Machine-learning estimates, not calculations

4H-SiC, nearest-neighbor pair of a Zr atom occupying a C site and a Sc_Si substitution by ML-estimated HSE06 (remark: shallow levels aren't counted) => ε(+3/+2) above the valence band maximum 0.24 eV
polar orthorhombic HfO2, Zr on the Hf sublattice in the first coordination shell of substitutional W on the Hf site by surrogate HSE06 (remark: shallow levels aren't counted) => 0/-1 thermodynamic level (from VBM) 4.83 eV